Predictions of a model fitted to DFT for real and hypothetical materials (not simulated directly):

Formula & Theory & Φ$_{Bn}$ [eV] \\
\hline
Pd(111) deposited on anatase-type TiO$_2$(001) & ML-r²SCAN+rVV10 with HSE06 band edges & 0.67 \\